These calculated values have been blurred a little, so none is exact

Task: estimate the approximate HSE06 result for a single B atom replacing Si immediately neighbouring one Na atom in an interstitial position in silicon.
Answer: binding energy of the neutral pair 1.56 eV

Q: What does approximate HSE06 give for Si on Ga's site next to a vacancy of Ga in β-Ga2O3 (remark: the host may rearrange around Si_Ga–v_Ga(+1); Si_Ga–v_Ga can rearrange into a lower defect; v_Ga can rearrange into a lower defect)?
A: The energy lowering upon pairing, Si_Ga(+1) + v_Ga(0) → Si_Ga–v_Ga(+1) is 0.71 eV.

Q: What does approximate HSE06 give for a complex of a C_N substitution and the nitrogen vacancy in wurtzite AlN?
A: The neutral-state association energy is 3.25 eV.

Task: estimate the approximate HSE06 result for a N_O substitution beside gallium on the zinc site in crystalline InGaZnO4, with Ga and Zn ordered in rows.
Answer: binding energy with the Fermi level at mid-gap 0.12 eV

Task: estimate the approximate HSE06 result for a single F atom replacing O with the Sn monovacancy as its nearest neighbour in rutile SnO2 (remark: the host may rearrange around F_O–v_Sn(0); F_O–v_Sn can rearrange into a lower defect; v_Sn(0) can rearrange into a lower defect; the host may rearrange around v_Sn(0); v_Sn can rearrange into a lower defect).
Answer: binding energy with pair and constituents neutral 2.85 eV

Q: What does approximate r2SCAN give for Ge on interstitial sites carrying total charge 0 in SiC [P63mc] (4H)?
A: The migration barrier (within the (0 0 1) plane) is 2.35 eV.

Q: What does approximate HSE06 give for Mg on Si's site next to a vacancy of N in beta-Si3N4?
A: The binding energy evaluated at mid-gap is 2.86 eV.

Q: What does approximate HSE06 give for a Sb atom occupying a Si site next to a H interstitial in SiGe, ordered as zinc blende (the real alloy is random) (remark: Sb_Si–H_i(0) can rearrange into a lower defect; Sb_Si–H_i can rearrange into a lower defect)?
A: The transition level above valence band (+2/0) is -0.21 eV.

Q: What does approximate HSE06 give for one Re atom in place of a host W atom and N substituting for Se side by side in 2H-WSe2 (remark: at or just beyond a band edge in HSE06)?
A: The thermodynamic 0/-1 level above the valence band is 1.38 eV.

Task: estimate the approximate HSE06 result for Sr on Hf's site next to Ti on Hf's site in monoclinic HfO2 [P21/c].
Answer: Fermi-level-dependent binding energy at the conduction band's bottom -0.91 eV

Task: estimate the approximate HSE06 result for a H_i interstitial beside a vacant Si site in orthorhombic Si2N2O (remark: the host may rearrange around v_Si–H_i(-1); the host may rearrange around v_Si(-2); v_Si can rearrange into a lower defect).
Answer: complex binding energy, v_Si(-2) + H_i(+1) → v_Si–H_i(-1) 3.76 eV

Q: What does approximate r2SCAN give for Hf migration by the interstitial mechanism in WS2 [P63/mmc] (bulk 2H, charge 0) (remark: In r2SCAN a form with the displaced host atom further from the guest, or the host further rearranged, lies up to 0.2 eV below the lowest compact form; If the spin changes on the way, to 2 unpaired electrons, the barrier in r2SCAN could be as low as 0.64 eV; If the spin changes on the way, to 2 unpaired electrons, the barrier in HSE06 could be as low as 0.69 eV)?
A: The energy barrier for diffusion (excluding formation) (within the (0 0 1) plane) is 0.67 eV.